Approximate values: calculated results with some random noise added.

Checked the approximate r2SCAN (VASP, unrelaxed) segregation energy from the bulk for S in a void of the film (site 1, with 3 Ti and 6 Si as neighbours) at a contact of amorphous Ti0.50Si0.50 on Si, wide sample 1 and got about 2.27 eV.
Note on the In2Se3-tet/tin selenide vdW heterojunction: electron barrier from the lower sheet into the upper with approximate r2SCAN+rVV10 with HSE06 band edges is -0.95 eV.
As for C2/m Nb2Se(001) deposited on Pm-3m FeNi3(100), the work of separation with approximate r2SCAN+rVV10 comes out at about 1.9 J/m².
Evaluating the migration barrier (within the (0 0 1) plane) for Au migration by the vacancy mechanism in TaN (P-6m2, WC-type, on Ta's site, paired with a vacancy of Ta) with approximate r²SCAN gives 3.0 eV.
When the complex formed by zinc incorporated on the tin sublattice and an oxygen vacancy in cassiterite (tin dioxide) is treated with approximate PBE0, the transition level above valence band (+2/+1) is 0.1 eV.
As for the complex formed by carbon incorporated on the oxygen sublattice and iron incorporated on the gallium sublattice in β-gallium oxide, the binding energy (positive if they attract) (between neutral defects) with approximate HSE comes out at about 0.27 eV.
The entry for Sn migration by the vacancy mechanism in Ru (P63/mmc, hcp, on Ru's site, paired with a vacancy of Ru) records the approximate r²SCAN solute-vacancy binding energy (positive if they attract) as 0.62 eV.
Turning to F on O's site next to Mg on Si's site in alpha-quartz SiO2 (P3221) (remark: the host may rearrange around F_O–Mg_Si(+1)), the approximate PBE0 transition level above valence band (+1/0) amounts to about 1.61 eV.
Approximate HSE | the complex formed by carbon at a substitutional site and sodium in an interstitial position in diamond cubic silicon (Fd-3m, No. 227) (remark: the host may rearrange around C_Si–Na_i(-1)) | transition level above valence band (+1/-1) | 1.12 eV
In this work, the binding energy (positive if they attract) (between neutral defects) for C on Si's site next to P on Si's site in 3C-SiC (F-43m) at the approximate HSE level is about -0.1 eV.
Estimated segregation energy at the deepest site for Pd with Tl in solid solution (400 K) (approximate r²SCAN): about -0.6 eV.
